| compound | theory | remark | energy of formation [eV/atom] |
|---|---|---|---|
| glassy Si0.66La0.31Al0.03OxNy (N/(N+O) = 0.19) | ML-r²SCAN+rVV10 | a learned potential made the glass | -2.9 |